# Surrogate-model predictions for materials that may not exist (not first-principles results)

Calculations on Rb2AgClF8 [Immm] with ML-hybrid DFT (HSE06) yield an estimated SOC-corrected band gap of 3.50 eV. Calculations on SrAg2O2 [I41/amd] with ML-DFT (r2SCAN) yield a bulk modulus of 73 GPa. Calculations on GeMg2O6 [P63] with ML-r2SCAN+U+rVV10 yield a highest LO phonon frequency at Γ of 983 cm-1. With ML-DFT (r2SCAN), we obtain for a (100)-oriented C12H12MnN10O2 surface [P21/c] a half the trace of the surface stress tensor (tensile positive) of 0.09 N/m. With ML-DFT (r2SCAN), we obtain for antiperovskite Ho3InN an optical dielectric constant (imaginary part, 633 nm) of 26.7. With ML-DFT (r2SCAN), we obtain for Co4GaS8 [F-43m] a cohesive energy E_c of 4.00 eV atom⁻¹. With ML-r2SCAN+rVV10, we obtain for Cs3Rb3Pr4Br18 [I4/mmm] an electron m* (∥ c) of 8.7 mₑ. Calculations on Mg2MnCu10Ag3S12 [Immm] with ML-DFT (r2SCAN) yield an ε_2^inter(1.25 eV) of 2.72. Calculations on LaGaAgSn2 [I-4m2] with ML-DFT (r2SCAN) yield a small-sphere absorption in water over the 400–700 nm range of 12.8 μm²/μm³. Calculations on Pd7AgTe2 [I4/mmm] with ML-DFT (r2SCAN) yield an average speed of sound of 1.93 km/s. With ML-r2SCAN+rVV10, we obtain for C35H30BrFP4O4 [P1] a cohesive energy E_c of 5.06 eV atom⁻¹. With ML-DFT (r2SCAN), we obtain for Ca4Au3In [Pmmm] a DOS at E_F of 0.535 per eV per atom. With ML-DFT (r2SCAN), we obtain for Zr5Ca4Mg [P4/mmm] a ρ_0λ product of 27.6 ×10⁻¹⁶ Ω m². Calculations on Cs5Ga3Te8AuCl15 [Fmmm] with ML-r2SCAN+rVV10 yield a vibrational Helmholtz free energy at 298 K of -56 meV atom⁻¹. With ML-DFT (r2SCAN), we obtain for Zr3Ru2CoGa3 [P-62m] a minimum reflectance of the dip of 48.5 %. With ML-hybrid DFT (HSE06), we obtain for a (10-10)-oriented Sr3La2TeO9 surface [P-3c1] (from the bulk band edges) an electron affinity (EA) of -0.06 eV.